Please note that all values here are machine-learned estimates of the indicated method's results, not actual calculations or measurements. Some random noise has been added.

The estimated r²SCAN result for the dopant segregation energy (best interface site relative to the semiconductor interior, negative if the interface is preferred) of an interstitial tantalum atom at the interface that Si(001) forms with TiIr (remark: an idealized interface) is -2.2 eV.
The estimated r²SCAN functional places the interface segregation energy (referenced to the dopant inside the semiconductor, negative if the best interface site attracts it) for the Ag_i defect sitting between the Zn (hcp) film and the Si(110) surface (remark: an idealized interface) at -2.40 eV.
The bulk-to-interface segregation energy that estimated r²SCAN assigns to In on Ge(110) with one lithium atom in an interstitial position at the interface (remark: an idealized interface) is about -0.86 eV.
Estimated r²SCAN predicts the bulk-to-interface segregation energy for the W/Si(001) interface with an interstitial vanadium atom (remark: an idealized interface) to be about -2.3 eV.
Property: segregation energy per atom (most stable interface position minus a position inside the semiconductor); system: a single gold interstitial at the buried interface of ZrGe2 (C49)-covered Ge(111) (remark: an idealized interface); estimated r²SCAN value: -2.0 eV.
With estimated r²SCAN, the segregation energy (negative when the best interface site is more stable than a site inside the semiconductor) for substitutional zinc on the Si site at the buried interface of VN-covered Si(110) (remark: an idealized interface) is -2.33 eV.
System: an extra lithium atom between lattice sites at an interface site in the LaZn/Si(001) stack (remark: an idealized interface); functional: estimated r²SCAN; interface segregation energy: about -0.25 eV.
With the estimated r²SCAN functional, the interfacial segregation energy (energy at the preferred interface site, taking the semiconductor interior as zero) for one germanium atom in place of a host Si atom at the interface between Hf5Ge3 and Si(111) (remark: an idealized interface) works out to -0.2 eV.
Evaluating the energy of segregation (dopant at the optimal interface site minus dopant in the semiconductor) for the Al_Si substitutional defect in the interfacial region of Sc/SiGe(001) (remark: an idealized interface) with estimated r²SCAN gives about -0.89 eV.
